# Output of a DFT surrogate (not simulated directly)

compound & symmetry & system & functional & remark & result \\
\hline
Y$_2$Ge$_2$O$_7$(001) [P4$_3$2$_1$2] covered by Cu(111) [Fm$\bar{3}$m], fit 2 & - & - & ML-r2SCAN+rVV10 with HSE06 band edges & this method failed a lab check & electron barrier 1.65 eV \\
Rb$_2$SnCl$_6$(100) [Fm$\bar{3}$m] covered by MgAg(111) [Pm$\bar{3}$m] & - & - & ML-r2SCAN+rVV10 with HSE06 band edges & this method failed a lab check & electron barrier 0.33 eV \\
FeCuNi$_4$B$_3$Rh$_7$ & Pbam & Fe_Rh + Rh_Fe antisite pair, charge: 0 & ML-DFT-r2SCAN & - & energy to exchange two nearby atoms 0.25 eV \\
Tm$_3$AlO$_6$ (thulium aluminum oxide) & P2$_1$/c & - & ML-DFT-HSE06 & - & electronic permittivity 3.73 \\
MgVTe$_2$ (magnesium vanadium telluride) & Pmma & - & ML-DFT-HSE06 & - & estimated band gap 1.91 eV \\
La$_3$Y$_3$S$_8$ (lanthanum yttrium sulfide) & C2/m & - & ML-rev-vdW-DF2 & - & formation energy -2.28 eV per atom \\
Sc7MnCu2Se7S4 & Amm2 & - & ML-DFT-r2SCAN & - & plasma frequency 1.62 eV \\
interface of Ga$_{0.9375}$In$_{0.0625}$As with GaSb$_{0.1875}$As$_{0.8125}$, (001) orientation, at the in-plane lattice constant of GaAs & - & - & ML-HSE06 + SOC & this method failed a lab check & hole barrier from the first layer into the second -0.27 eV \\